crystal & space group & system & functional & remark & result \\
\hline
a-Ag$_{0.18}$Si$_{0.25}$Te$_{0.57}$ & - & - & ML-r2SCAN+rVV10 & a learned potential made the glass & gravimetric density 5.52 g cm⁻³ \\
Mg$_3$CdHg$_2$Te$_3$S$_3$ & P$\bar{1}$, #2 & neutral Cd vacancy, Cd-rich chemical potentials & ML-r2SCAN & - & ΔE$_f$ 2.65 eV \\